Estimated by a model fitted to DFT

| compound | method | remark | result |
|---|---|---|---|
| R-3m GaGeTe(0001) on Fm-3m Cs2GeF6(111) | ML-predicted r2SCAN+rVV10 | - | work of separation per unit area 0.2 J m⁻² |
| CoSi$_{2}$ (110) [Fm-3m] deposited on LiO (11-20) [P6$_{3}$/mmc] | ML-predicted r2SCAN+rVV10 | this method failed a lab check: work of separation | work of separation per unit area 4 J m⁻² |
| LaMg (100) [Pm-3m] deposited on CoPt (100) [P4/mmm] | ML-predicted r2SCAN+rVV10 | - | work of separation per unit area 4 J m⁻² |
| P-62m Pt2Ge(10-11) on Fm-3m NaH(100) | ML-predicted r2SCAN+rVV10 | this method failed a lab check: work of separation | work of separation per unit area 1.6 J m⁻² |
| Mo$_{2}$C (010) [Pbcn] deposited on PbBr$_{2}$ (001) [Pnma] | ML-predicted r2SCAN+rVV10 | this method failed a lab check: work of separation | work of separation per unit area 1.3 J m⁻² |
| TaTe$_{4}$ (100) [P4/mcc] deposited on TaAs$_{2}$ (20-1) [C2/m] | ML-predicted r2SCAN+rVV10 | - | work of separation per unit area 0.6 J m⁻² |
| I-42m Cu2CdGeSe4(001) on F-43m GaAs(100) | ML-predicted r2SCAN+rVV10 | - | work of separation per unit area 1.2 J m⁻² |
| P63/mmc MnAs(10-10) on Pm-3m PbTiO3(110) | ML-predicted r2SCAN+rVV10 | this method failed a lab check: work of separation | work of separation per unit area 0.8 J m⁻² |
| NaF (100) [Fm-3m] deposited on ThOTe (001) [P4/nmm] | ML-predicted r2SCAN+rVV10 | - | work of separation per unit area 0.2 J m⁻² |
| ZrGe$_{2}$ (010) [Cmcm] deposited on Cs$_{2}$Se$_{3}$ (010) [Cmc2$_{1}$] | ML-predicted r2SCAN+rVV10 | this method failed a lab check: work of separation | work of separation per unit area 0.4 J m⁻² |
| P63/mmc Dy(10-10) on Pnma K2SO4(001) | ML-predicted r2SCAN+rVV10 | this method failed a lab check: work of separation | work of separation per unit area 0.8 J m⁻² |
| Rh(001) on Li2O(111) (antifluorite structure) | ML-predicted r2SCAN+rVV10 | this method failed a lab check: a work of adhesion's change between two substrates | interface separation energy 1.1 J m⁻² |